# Learned estimates of DFT results for known or invented materials

- Sr6Zn5Ag (Cmmm): ML-DFT-r2SCAN cohesive energy 1.91 eV per atom
- orthorhombic Ta$_9$Nb$_6$Co$_3$Ge$_2$ (Cmcm): ML-DFT-r2SCAN cohesive energy 6.88 eV per atom
- LaZrBe16Al44Si (P4/m): ML-DFT-r2SCAN cohesive energy 3.64 eV per atom
- Be2BiP (P212121): ML-DFT-r2SCAN cohesive energy 3.33 eV per atom